Approximate values: calculated results with some random noise added.

For the Schottky barrier height for holes for the nickel arsenide/InGaP₂(110) interface (remark: this method failed a lab check: a barrier's change between two contacts on one III–V crystal; this method failed a lab check: a barrier's change between two nitrides or other such compounds on Si or Ge), the approximate r2SCAN with HSE06 band edges value is 1.07 eV.
Next is NbPtSi on Si(110) (remark: this method failed its lab check), where approximate r2SCAN with HSE06 band edges puts the Schottky barrier height for holes at about 0.3 eV.
Applied to a-Lu₂O₃/indium antimonide (remark: a learned potential made the glass; this method failed its lab check), approximate r2SCAN with hybrid band edges gives the VBO (hole barrier) as 2.4 eV.
This section concerns the Pd₂B/4H-SiC(0001̄) interface (remark: this method failed its lab check), whose Schottky barrier height for holes in approximate r2SCAN with HSE06 band edges is 2.4 eV.
The Schottky barrier height for holes that approximate r2SCAN with HSE06 band edges assigns to a crystalline Ta₃NbN₄ gate electrode on a-ZrO₂, with 4.5 O/nm² at the interface (remark: a learned potential made the glass; doubtful) is about 3.77 eV.
Entry for a Zn₃Ni gate electrode on a-Al₂O₃ (remark: a learned potential made the glass; doubtful): approximate r2SCAN with HSE06 band edges Schottky barrier height for holes = 4.7 eV.
Approximate r2SCAN with HSE06 band edges predicts the Schottky barrier height for holes for the rhodium/Ga₂AsP(001) interface (remark: this method failed a lab check: a barrier's change between two contacts on one III–V crystal; this method failed a lab check: a barrier's change between two nitrides or other such compounds on Si or Ge) to be 0.5 eV.
Our approximate r2SCAN with hybrid band edges estimate of the VBO (hole barrier) for a-Y₀.₉Ba₀.₁O₀.₈₈N₀.₃₈/4H-SiC (remark: a learned potential made the glass) is 0.19 eV.
The entry for a Ba₃Re gate electrode on a-ZrO₂ (remark: a learned potential made the glass; doubtful) records the approximate r2SCAN with HSE06 band edges Schottky barrier height for holes as about 4.52 eV.
For reference, the approximate r2SCAN with HSE06 band edges Schottky barrier height for holes for TiB2 on 6H-SiC(0001) (remark: this method failed its lab check) is about 2.13 eV.
As for the niobium(100)/ML molybdenum diselenide junction (remark: the sheet didn't stay whole; this method failed a lab check: a barrier's change between two contacts, against spectra), the Schottky barrier height for holes with approximate r2SCAN+rVV10 with HSE06 band edges comes out at 1.15 eV.
Q: What is the approximate r2SCAN with HSE06 band edges Schottky barrier height for holes for the trivanadium silicide/germanium(110) interface? A: about -0.13 eV.
Property: Schottky barrier height for holes; system: a Nb₂Se(001) contact on aluminum titanate (011) (remark: this method failed a lab check: a barrier's change between two metals on one substrate); approximate r2SCAN+rVV10 with HSE06 band edges value: 4.3 eV.
